{"compound": "In0.3125Ga0.6875As0.625P0.375/In0.75Al0.25As0.3125P0.6875 heterojunction (substrate: InP(001))", "method": "ML-HSE06 with spin–orbit coupling", "remark": "this method failed a lab check", "valence-band edge of In0.3125Ga0.6875As0.625P0.375 above that of In0.75Al0.25As0.3125P0.6875 [eV]": 0.39}
{"compound": "Rb3KTl2Br6", "space_group": "C2/m", "method": "ML-r2SCAN and r2SCAN+rVV10", "static dielectric constant ε0": 8.1}